Learned estimates of DFT results for real and hypothetical materials.

ScAgRa2O4 in P4/mmm, #123 by ML-r2SCAN and HSE06 -> low-frequency dielectric constant 18.2
Bi4Ti4Sc8P6N3 in C2/m, #12 by ML-DFT-r2SCAN -> bulk resistivity at room temperature 62 μΩ cm
V4SnO12 in C2, #5 by ML-DFT-r2SCAN -> low-frequency dielectric constant 9.3
β-In0.25Al0.75GaO3/β-Al1.25In0.25Ga0.5O3 heterojunction, coherently strained to (001)-oriented β-Al1.25Ga0.75O3 by an ML model of a dielectric-dependent hybrid+SOC (remark: this method failed a lab check) -> electron barrier from β-Al0.75In0.25GaO3 into β-Al1.25In0.25Ga0.5O3 0.25 eV
PtN18 in P-62m, #189 by ML-r2SCAN+rVV10 -> K0 14.9 GPa
GaAs (gallium arsenide) in F-43m, #216, substitutional Au on the Ga site by ML-DFT-HSE06 (remark: further charges may be stable) -> E(0/-) - E_VBM 0.40 eV
Si3Ge (112) [diamond structure (110)]/MgAl2C2 (0001) interface by ML-r2SCAN+rVV10 (remark: this method failed a lab check) -> interfacial work of separation 1.36 J/m^2
amorphous B60Y40 oxynitride with 37% N by ML-r2SCAN+rVV10 (remark: a learned potential made the glass) -> mass density ρm 3.76 g/cm^3
C6H8CuN10O2 in P21/c by ML-r2SCAN+rVV10 -> G 9.4 GPa
melt-quenched amorphous yttrium silicon oxide (Si/(Y+Si) = 0.49) by ML-DFT-r2SCAN (remark: a learned potential made the glass) -> formation energy -3.39 eV atom⁻¹
PbNa4Se2O10 in Amm2, #38 by ML-DFT-r2SCAN -> hole eff. mass 6.4 m_e
Sc5Si3 deposited on Si (111), with Ga segregated at the interface by ML-r2SCAN with HSE06 band edges (remark: this method failed a lab check) -> ΦBn 0.28 eV
Al2Mn3Te6 in R3, #146 by ML-HSE06 with spin-orbit coupling where it matters, averaged at 300 K, over all directions -> HSE06 mean hole effective mass mh* 1.03 m_e
FeI2O6 in Pbcn by ML-r2SCAN+U and HSE06 -> low-frequency dielectric constant 13.1
melt-quenched amorphous silicon aluminum magnesium oxide (Al/(Si+Al+Mg) = 0.23, Mg/(Si+Al+Mg) = 0.15) by ML-DFT-r2SCAN (remark: a learned potential made the glass) -> formation energy -2.95 eV atom⁻¹
Zn3La3Ca in Cmmm, #65 by ML-DFT-HSE06 -> predicted VBM–CBM gap 0.00 eV
HfO2 (010) [Pbca]/ZnGa2O4 (110) stack by ML-r2SCAN+rVV10 with HSE06 band edges -> hole barrier from HfO2 into ZnGa2O4 -0.35 eV
FeInV2ScSe7 in P21, #4 by ML-DFT-r2SCAN -> K0 43.8 GPa
Pd5B2 on GaP(110) by ML-DFT-r2SCAN -> interface energy per unit area 0.57 J/m^2
NH4NO3 in P-421m, Br on O's site, in the growth that favours it most by ML-r2SCAN with HSE06 band edges (remark: further charges may be stable) -> E_form (EF at midgap) 2.68 eV
ZnAg2GeTe4 in I-4, #82, neutral Ag vacancy, Ag-rich by ML-DFT-r2SCAN -> energy of formation 0.30 eV
melt-quenched amorphous yttrium silicon titanium oxide (Si/(Y+Si+Ti) = 0.24, Ti/(Y+Si+Ti) = 0.08) by an ML model of a learned potential -> ρ_mass 4.49 g/cm^3
LaTiTa4 in P-3m1, #164 by ML-DFT-r2SCAN -> formation energy 0.15 eV atom⁻¹
TaSi2 (10-11)/Ag2BaGeS4 (110) interface by ML-r2SCAN+rVV10 with HSE06 band edges (remark: this method failed a lab check) -> ΦBn 0.85 eV
AlNaGe2P4 in Pc, #7, (0 1 0) facet, from the bulk band edges by ML-DFT-r2SCAN -> ionisation energy 4.85 eV
Mo2Sr5P7 in P-1, #2 by ML-DFT-HSE06 -> predicted VBM–CBM gap 0.80 eV
amorphous Al42Si34Y24 oxynitride with 23% N by ML-DFT-r2SCAN (remark: a learned potential made the glass) -> predicted Eg (with band tails) 3.55 eV
β-In0.25Al0.75GaO3/β-Ga0.75Al1.25O3 heterojunction, coherently strained to (010)-oriented β-Al0.5In0.5GaO3 by an ML model of a dielectric-dependent hybrid+SOC (remark: this method failed a lab check) -> electron barrier from β-Al0.75In0.25GaO3 into β-Al1.25Ga0.75O3 0.67 eV
YGa2 deposited on 6H-SiC (000-1) by ML-r2SCAN with HSE06 band edges (remark: this method failed a lab check) -> ΦBn 1.78 eV
RbCaBr3 (rubidium calcium bromide) in R3m, #160 by ML-r2SCAN+rVV10 -> electron effective mass m* 0.38 m_e
melt-quenched amorphous SiBaON (28.2 at.% Si, 12.7 at.% Ba, 39 at.% O and 20.1 at.% N) by ML-r2SCAN+rVV10 (remark: a learned potential made the glass) -> formation energy -2.44 eV atom⁻¹
BiAu6Pt5 in Immm, #71 by ML-DFT-HSE06 -> predicted VBM–CBM gap 0.00 eV